A fitted model's guesses for real and hypothetical materials:

With ML-HSE06 hybrid DFT, we obtain for a sulfur interstitial in mercury sulfide (space group I4<sub>1</sub>32) (remark: further charges may be stable) a transition level above valence band (+1/0) of 0.75 eV.
Calculations on a carbon dopant on a nitrogen site in Zn<sub>2</sub>GaPN<sub>4</sub> (space group I-4) with ML-r2SCAN with HSE06 band edges (remark: further charges may be stable) yield a transition level above valence band (+1/0) of 0.57 eV.
With ML-r2SCAN with HSE06 band edges, we obtain for O vacancy in BaY2O4 (space group Pnma) (remark: further charges may be stable) a transition level above valence band (+1/0) of 4.27 eV.
Calculations on a tellurium atom occupying a bismuth lattice site in tetragonal Ti2Ni2AlBi (space group I-42d, no. 122) with ML-r2SCAN with HSE06 band edges (remark: further charges may be stable) yield a transition level above valence band (+1/0) of 0.63 eV.
Calculations on gallium on the zinc site in AgZn<sub>3</sub>GaSe<sub>5</sub> (silver zinc gallium selenide) (space group P1) with ML-r2SCAN with HSE06 band edges (remark: further charges may be stable) yield a transition level above valence band (+1/0) of 1.93 eV.
With ML-r2SCAN with HSE06 band edges, we obtain for a chlorine dopant on an oxygen site in strontium magnesium tungstate (space group I4/m) (remark: further charges may be stable) a transition level above valence band (+1/0) of 3.71 eV.
With ML-r2SCAN with HSE06 band edges, we obtain for a tellurium dopant on an arsenic site in AuSiAs (space group C2) (remark: further charges may be stable) a transition level above valence band (+1/0) of 0.70 eV.
Calculations on a chlorine dopant on an oxygen site in K<sub>2</sub>Pd(CO<sub>3</sub>)<sub>2</sub> (space group C2/m) with ML-r2SCAN with HSE06 band edges (remark: further charges may be stable) yield a transition level above valence band (+1/0) of 1.67 eV.